ML-r2SCAN predicts that the (001) facet of BiAu$_3$O$_6$ [I4$_1$/a] has a VBM depth below vacuum of 6.3 eV.

ML-r²SCAN+rVV10 predicts that the (0001) facet of BaCHF$_2$ [P-3] has a VBM depth below vacuum of 4.6 eV.

ML-r2SCAN gives the (100) facet of Sr$_2$FeSbO$_6$ [P2$_1$/m] a VBM depth below vacuum of 5.3 eV.

ML-r2SCAN predicts that the (100) facet of ramanite-(Rb) (RbB$_5$O$_6$(OH)$_4$·2H$_2$O) has a VBM depth below vacuum of 7.1 eV.

ML-r²SCAN+rVV10 predicts that the (001) facet of CNS$_2$F$_5$ [P-1] has a VBM depth below vacuum of 7.4 eV.

ML-r2SCAN gives the (010) facet of C$_{16}$H$_{17}$N$_5$O$_2$ [Cc] a VBM depth below vacuum of 5.2 eV.

ML-r²SCAN+rVV10 gives the (100) facet of Zn$_2$BeSe$_3$ [Cmc2$_1$] a VBM depth below vacuum of 6.2 eV.

ML-r2SCAN gives the (11-20) facet of SnHf$_2$N$_4$ [R-3] a VBM depth below vacuum of 4.9 eV.

ML-r2SCAN predicts that the (100) facet of TeSiC$_2$ [Pna2$_1$] has a VBM depth below vacuum of 4.9 eV.

ML-r2SCAN gives the (114) facet of GeB$_4$O$_8$ [I-4] a VBM depth below vacuum of 8.1 eV.

ML-r²SCAN+rVV10 predicts that the (1-10) facet of LiAgTe [P-1] has a VBM depth below vacuum of 4.8 eV.

ML-r2SCAN predicts that the (110) facet of AlSi$_2$C$_4$P [I-42m] has a VBM depth below vacuum of 5.4 eV.

ML-r²SCAN+rVV10 gives the (010) surface of C2H7N4NaO2 [Pnma] a VBM depth below vacuum of 6.1 eV.

ML-r²SCAN+rVV10 predicts that the (0001) facet of cadmium(II) bromide (CdBr$_2$) [P-3m1] has a VBM depth below vacuum of 7.5 eV.

ML-r²SCAN+rVV10 predicts that the (012) facet of Ba$_3$TaP$_3$O [Pnma] has a VBM depth below vacuum of 3.4 eV.

ML-r²SCAN+rVV10 gives the (11-1) facet of Ba$_4$As$_2$Te [Cc] a VBM depth below vacuum of 3.2 eV.

ML-r²SCAN+rVV10 predicts that the (0001) facet of SrHgI$_2$ [R-3m] has a VBM depth below vacuum of 6.5 eV.

ML-r2SCAN gives the (100) facet of Sr$_5$O$_2$(IrO$_3$)(IrO$_4$) [P2$_1$] a VBM depth below vacuum of 2.1 eV.

ML-r2SCAN predicts that the (100) facet of Y$_2$PdO$_4$ [Pbca] has a VBM depth below vacuum of 5.1 eV.

ML-r²SCAN+rVV10 gives the (101) surface of ZnBe3Se4 [I-42m] a VBM depth below vacuum of 6.1 eV.

ML-r2SCAN gives the (112) surface of LiBi4Ni3W8O32 [P-1] a VBM depth below vacuum of 4.9 eV.

ML-r2SCAN gives the (10-17) facet of YAg(SeO$_4$)$_2$ [R-3] a VBM depth below vacuum of 7.1 eV.

ML-r2SCAN gives the (100) facet of rubidium tetrafluoroberyllate (Rb$_2$BeF$_4$) [Pnma] a VBM depth below vacuum of 6.8 eV.

ML-r²SCAN+rVV10 gives the (001) facet of Cs$_2$ScTiO$_3$N [P2$_1$/m] a VBM depth below vacuum of 2.3 eV.